## SbCu3B2 (P-3, #147)
ML-r2SCAN meta-GGA results
bulk modulus: 106 GPa